Machine-learning estimates, not calculations

We ran surrogate r2SCAN on the +2 state of Ni on the Zr site paired with a Zr vacancy in ZrO2 (P21/c) (monoclinic) and found that its hopping barrier for long-range diffusion is 2.84 eV. We ran surrogate r2SCAN on interstitial phosphorus diffusion in SiC (P63mc) (4H, charge +5) and found that its long-range migration barrier is 2.74 eV.